dimolybdenum carbide contact to cadmium telluride (001) | ML-r²SCAN | γ_int: 1.67 J m-2
CaSi on AlAs(110) | ML-r²SCAN | γ_int: -0.33 J m-2
MoNi4 contact to aluminum nitride (000-1) | ML-r²SCAN | γ_int: 2.64 J m-2
palladium monosilicide contact to β-Ga2O3(-201) | ML-r²SCAN | γ_int: -0.31 J m-2